Predictions of a model fitted to DFT for materials that may not exist (not simulated directly)

TiV₃Ni₂O₈ in P2₁/m was studied in ML-r2SCAN+U, where its shear modulus equals 76 GPa.